Estimated by a model fitted to DFT

| Crystal | Method | Remark | W_sep [J m⁻²] |
|---|---|---|---|
| Sr(111) on Ta2B(101) (CuAl2 structure) | surrogate r2SCAN+rVV10 | this method has passed no lab check, and failed one on pairs that react | 2.11 |
| I41md TaAs(101) on I-43d Cu15Si4(110) | surrogate r2SCAN+rVV10 | - | 2.89 |
| Fm-3m Al(110) on F-43m HfPdSn(110) | surrogate r2SCAN+rVV10 | this method failed a lab check: work of separation | 2.23 |
| tetragonal MnPd(101)/cubic TaN(100) stack | surrogate r2SCAN+rVV10 | - | 2.39 |